# Values estimated by a neural network for possibly hypothetical materials (not calculations)

P6₃/mmc LaSeF(10-10)/C2/m Al₂O₃(100) junction / ML-r2SCAN+rVV10 with HSE06 band edges / CBO (LaSeF relative to Al₂O₃) -2.08 eV
P-1 Nb₂Se₉(001)/R3m BaTiO₃(11-20) junction / ML-r2SCAN+rVV10 with HSE06 band edges / CBO (Nb₂Se₉ relative to BaTiO₃) -0.40 eV
Fd-3m Si(111)/F-43m ZnS(110) junction / ML-r2SCAN+rVV10 with HSE06 band edges / CBO (Si relative to ZnS) -0.57 eV
Pnma NdScO₃(100)/P6₃/mmc YSF(10-10) junction, lattice match 2 / ML-r2SCAN+rVV10 with HSE06 band edges (remark: 4f levels left out) / CBO (NdScO₃ relative to YSF) 1.63 eV
Pn-3m SiC₂N₄(110)/C2/c Nb₂O₅(001) junction, lattice match 2 / ML-r2SCAN+rVV10 with HSE06 band edges / CBO (SiC₂N₄ relative to Nb₂O₅) 2.52 eV
Fm-3m NaI(100)/Fm-3m LiF(100) junction / ML-r2SCAN+rVV10 with HSE06 band edges / CBO (NaI relative to LiF) -3.32 eV
P3₁21 BiPO₄(0001)/Fd-3m Si(100) junction / ML-r2SCAN+rVV10 with HSE06 band edges / CBO (BiPO₄ relative to Si) 1.10 eV
I4/mmm RbAgO(110)/Cm InGa₃N₄(010) [wurtzite (11-20)] junction / ML-r2SCAN+rVV10 with HSE06 band edges / CBO (RbAgO relative to InGa₃N₄) -0.40 eV
R-3m Ca₂AsI(0001)/Cc Ga₂Se₃(010) junction / ML-r2SCAN+rVV10 with HSE06 band edges / CBO (Ca₂AsI relative to Ga₂Se₃) 0.63 eV
Fm-3m BaF₂(111)/P-3m1 MgBr₂(0001) junction / ML-r2SCAN+rVV10 with HSE06 band edges / CBO (BaF₂ relative to MgBr₂) 2.34 eV
I4mm BaSrTi₂O₆(110) [perovskite (100)]/Cmc2₁ BaZnF₄(010) junction / ML-r2SCAN+rVV10 with HSE06 band edges / CBO (BaSrTi₂O₆ relative to BaZnF₄) -1.28 eV
C2/c NdNbO₄(22-1)/Imma Zn₂SnO₄(010) [spinel (110)] junction / ML-r2SCAN+rVV10 with HSE06 band edges (remark: 4f levels left out) / CBO (NdNbO₄ relative to Zn₂SnO₄) 1.47 eV
P213 OsSi(110) on I-42d CuInS2(110), fit 2 / ML-r2SCAN+rVV10 with HSE06 band edges / CBO (OsSi relative to CuInS₂) 0.60 eV
Pn-3m Cu₂O(110)/Cm ScAl₃N₄(010) [wurtzite (11-20)] junction / ML-r2SCAN+rVV10 with HSE06 band edges / CBO (Cu₂O relative to ScAl₃N₄) -1.84 eV
Pnma SrHfO₃(001)/C2/c SrAl₄O₇(100) junction / ML-r2SCAN+rVV10 with HSE06 band edges / CBO (SrHfO₃ relative to SrAl₄O₇) 0.36 eV
Pmc2₁ AlGaN₂(010) [wurtzite (10-10)]/Cmcm KCuO₂(010) junction / ML-r2SCAN+rVV10 with HSE06 band edges / CBO (AlGaN₂ relative to KCuO₂) 0.90 eV
Fm-3m NaCl(100) on Pnma CaSc2O4(100) / ML-r2SCAN+rVV10 with HSE06 band edges / CBO (NaCl relative to CaSc₂O₄) 0.03 eV
I-43m Li₃NbO₄(100)/Fm-3m CrN(100) junction / ML-r2SCAN+rVV10 with HSE06 band edges / CBO (Li₃NbO₄ relative to CrN) 0.70 eV
Pbcm TlF(100)/Cmce P(010) junction / ML-r2SCAN+rVV10 with HSE06 band edges / CBO (TlF relative to P) 1.65 eV
R-3c NaNO₃(10-14)/Ia-3 Ho₂O₃(110) junction / ML-r2SCAN+rVV10 with HSE06 band edges (remark: 4f levels left out) / CBO (NaNO₃ relative to Ho₂O₃) -1.87 eV
Fm-3m CsF(100)/Pm-3m Rb₃AuO(100) junction / ML-r2SCAN+rVV10 with HSE06 band edges / CBO (CsF relative to Rb₃AuO) 1.95 eV
P4₂/nmc ZrO₂(001)/Pnma SrZrO₃(010) junction / ML-r2SCAN+rVV10 with HSE06 band edges / CBO (ZrO₂ relative to SrZrO₃) -0.51 eV
P3₁21 BaZnO₂(0001)/P4₁2₁2 SiO₂(101) junction / ML-r2SCAN+rVV10 with HSE06 band edges / CBO (BaZnO₂ relative to SiO₂) -1.07 eV
P-3m1 SrMg₂As₂(10-11)/R-3m SnSb₂Te₄(0001) junction / ML-r2SCAN+rVV10 with HSE06 band edges / CBO (SrMg₂As₂ relative to SnSb₂Te₄) 1.92 eV
I4/mmm Ba₃In₂O₆(001)/R-3m NaYS₂(10-14) junction, lattice match 2 / ML-r2SCAN+rVV10 with HSE06 band edges / CBO (Ba₃In₂O₆ relative to NaYS₂) -2.23 eV
P6₃/mmc Al₅C₃N(0001)/R-3m RbTmS₂(0001) junction / ML-r2SCAN+rVV10 with HSE06 band edges (remark: 4f levels left out) / CBO (Al₅C₃N relative to RbTmS₂) -2.81 eV
Cmc21 Ge2ON2(110) on R-3c Al2O3(01-12), fit 2 / ML-r2SCAN+rVV10 with HSE06 band edges / CBO (Ge₂ON₂ relative to Al₂O₃) -2.95 eV
R-3m RbLuO2(0001) on Fdd2 PtF4(010) / ML-r2SCAN+rVV10 with HSE06 band edges / CBO (RbLuO₂ relative to PtF₄) 3.10 eV
Pm-3m SrZrO₃(110)/Fm-3m BaS(100) junction / ML-r2SCAN+rVV10 with HSE06 band edges / CBO (SrZrO₃ relative to BaS) 0.43 eV
C2/c YNbO₄(010)/F-43m BeS(100) junction / ML-r2SCAN+rVV10 with HSE06 band edges / CBO (YNbO₄ relative to BeS) -1.83 eV
Fddd Sc₂S₃(001)/I-42d AgGaSe₂(101) junction / ML-r2SCAN+rVV10 with HSE06 band edges / CBO (Sc₂S₃ relative to AgGaSe₂) 0.06 eV
P4/nmm LiOH(001) on P2/c YTaO4(001) / ML-r2SCAN+rVV10 with HSE06 band edges / CBO (LiOH relative to YTaO₄) 0.83 eV